In place of calculations or measurements, all entries below give a machine-learned model's estimate of what the named method would yield. Some random noise has been added.

[ML-HSE06] The binding energy (positive if they attract) (between neutral defects) for substitutional carbon on the oxygen site complexed with substitutional palladium on the strontium site (CO–PdSr) in tetragonal STO (#140) is about 3.3 eV.
Question: For a platinum dopant on a cerium site paired with a tellurium dopant on an oxygen site in ceria (cerium(IV) oxide), what is the binding energy (positive if they attract) (between neutral defects) in ML-HSE06? Answer: 4.7 eV.
The ML-HSE06 data give the binding energy (positive if they attract) (between neutral defects) for a nearest-neighbor As_B–Ni_i pair in hexagonal BN as about 2.35 eV.
What does ML-HSE06 give for the trapping energy (energy released when the neutral cluster binds one more neutral interstitial) of an interstitial manganese atom trapped by a vacancy decorated with four Si on adjacent substitutional sites in diamond-cubic Ge? 4.3 eV.
System: the In_Ge-Nb_i complex in zinc-blende SiGe (F-43m, an ordered alloy); functional: ML-HSE06; pairing energy for neutral pair from neutral constituents (energy cost of separating the pair): about 1.39 eV.
Question: For a Te substitutional neighboring a Li substitutional in diamond-cubic germanium (Fd3̄m, cubic), what is the binding energy (positive if they attract) (between neutral defects) in ML-HSE06? Answer: 2.6 eV.
The entry for the Ni–C complex (Ni$_{i}$–C$_{O}$) in cubic MgO (magnesium monoxide) (Fm$\bar{3}$m) records the ML-HSE06 E$_{bind}$ (> 0 is attractive) for neutral defects as 4.94 eV.
Property: segregation energy (energy change on moving the dopant from inside the semiconductor to its most stable interface site); system: an interstitial hydrogen atom in the interfacial region of RhGa/Si(100) (remark: an idealized interface); ML-r2SCAN value: -1.1 eV.
With the ML-r2SCAN functional, the relaxed separation work for the interface between K(110) and LaB6(111) (calcium hexaboride type) containing a sheet density of 1.1e15 phosphorus atoms per cm² (remark: not checked against measurements) works out to 0.90 J m-2.
Based on ML-r2SCAN, the segregation energy (minimum dopant energy over interface sites minus its energy within the semiconductor) for the In0.9P0.1O1.6/Si(100) interface with one arsenic atom in place of a host Si atom (remark: an idealized interface; a learned potential made the glass) is estimated at about -0.8 eV.
Based on ML-r2SCAN, the interfacial work of separation for an overlayer of Ce(001) on Zr-terminated ZrB2(0001) (aluminium diboride type) with oxygen at 12.5 atoms per nm² at the buried interface (remark: not checked against measurements) is estimated at 2.7 J m-2.
Using ML-HSE06, we find that the binding energy Eb for neutral pair from neutral constituents (positive means attraction) for the O–Ca complex (OAs–CaAl) in zinc-blende aluminum arsenide is about 2.7 eV.
We consider the Cu–N complex (Cu_i–N_S) in cubic ZnS, for which the ML-HSE06 Eb for neutral defects (positive = bound) is 3.4 eV.
Checked the ML-r2SCAN+rVV10 relaxed film-substrate work of separation for the Ni(001)/ZrO2(-111) (baddeleyite structure) stack with sulfur at 6.8 atoms per nm² between the layers (remark: this method failed a lab check: a work of adhesion's change between two substrates) and got 0.84 J m-2.
As for a Nb_Sr-Hf_i pair in tetragonal SrTiO3 (I4/mcm, No. 140), the binding energy of the complex (neutral defects, positive means attraction) with ML-HSE06 comes out at 3.37 eV.
For the interface segregation energy (referenced to the dopant inside the semiconductor, negative if the best interface site attracts it) for an extra zinc atom between lattice sites at an interface site in the TaB2 (AlB2 type)/Si(110) stack (remark: an idealized interface), the ML-r2SCAN value is about -1.51 eV.
The ML-r2SCAN result for the work of separation after relaxation of Os(0001)/B-terminated ScB2(0001) (aluminium diboride type) with fluorine impurities at 1.2e15 cm⁻² between film and substrate (remark: not checked against measurements) is 0.2 J m-2.
Note that the ML-HSE06 binding energy (positive if they attract) (between neutral defects) for interstitial Zr next to substitutional Cu (Zr_i–Cu_Ge) in α-Ge is about 2.28 eV.
